Surrogate-model predictions

YF3 (space group Pnma), N migration by the vacancy mechanism, orthorhombic, on F's site, paired with a vacancy of F, charge -1 | ML-predicted HSE06 | migration barrier 0.86 eV
GeO2 (space group P42/mnm), Sb migration by the interstitial mechanism, rutile, charge +5 | ML-r2SCAN | migration barrier 2.05 eV
3C-CSi, Va(C)-mediated In(C) diffusion, singly negative | ML-estimated r2SCAN | migration barrier 6.19 eV
bixbyite O3Sc2, migration of the W interstitial, net charge +6 | estimated r2SCAN | migration barrier 2.4 eV
zinc-blende BN, migration of the Ru interstitial, net charge 0 | estimated HSE06 | migration barrier 1.97 eV
HfO2 (space group P21/c), Fe migration by the interstitial mechanism, monoclinic, charge +2 | estimated r2SCAN | migration barrier 3.41 eV
tetragonal O2Zr, migration of the Sn interstitial, net charge +4 | ML-estimated r2SCAN | migration barrier 2.28 eV
zinc-blende TeZn, migration of the Si interstitial, doubly negative | ML-predicted HSE06 | migration barrier 0.89 eV
wurtzite BeO, migration of the P interstitial, net charge +5 | surrogate r2SCAN | migration barrier 3.56 eV
zinc-blende SeZn, migration of the Ge interstitial, doubly positive | ML-r2SCAN | migration barrier 0.85 eV
ZnO (space group P63mc), Al migration by the interstitial mechanism, wurtzite, charge +1 | surrogate HSE06 | migration barrier 1.1 eV
ZnS (space group F-43m), Ti migration by the interstitial mechanism, zinc-blende, charge +4 | surrogate r2SCAN | migration barrier 1.83 eV
hcp Co, Va(Co)-mediated Y(Co) diffusion | ML-estimated r2SCAN | migration barrier 1.26 eV
ordered zinc-blende In0.5Ga0.5As, migration of the Lu interstitial, triply positive | ML-estimated HSE06 | migration barrier 1.46 eV
corundum Al2O3, migration of the Ag interstitial, net charge 0 | ML-predicted r2SCAN | migration barrier 1.36 eV
zinc-blende GaP, migration of the Zr interstitial, singly positive | ML-estimated r2SCAN | migration barrier 1.99 eV
zircon-type O4SiZr, migration of the Ag interstitial, net charge 0 | estimated HSE06 | migration barrier 0.11 eV
NiSi2 (space group Fm-3m), H migration by the vacancy mechanism, fluorite-type, on Si's site, paired with a vacancy of Si | ML-estimated r2SCAN | migration barrier 1.27 eV
zinc-blende CdTe, migration of the Ru interstitial, doubly positive | surrogate r2SCAN | migration barrier 0.88 eV
rutile O2Ti, migration of the As interstitial, singly positive | estimated HSE06 | migration barrier 0.83 eV
zinc-blende AlAs, migration of the Ga interstitial, singly positive | ML-estimated r2SCAN | migration barrier 1.15 eV
bcc Mo, Va(Mo)-mediated La(Mo) diffusion | ML-predicted r2SCAN | migration barrier 1.74 eV
LaAlO3 (space group R-3c), Si migration by the interstitial mechanism, rhombohedral, charge +4 | estimated r2SCAN | migration barrier 2.37 eV
rock-salt CTi, Va(C)-mediated Au(C) diffusion | ML-estimated r2SCAN | migration barrier 4.98 eV